Within ML-r2SCAN+rVV10, tetragonal Pu$_{2}$Ta$_{7}$Se$_{4}$S (space group P4/mmm) is found to have an interband ε2 (0.5 eV) of 41.7.